These calculated values have been blurred a little, so none is exact

Mobile interstitial Na in charge state +1 in SiC (4H) was studied in approximate r2SCAN, where its migration barrier (within the (0 0 1) plane) equals 2.81 eV.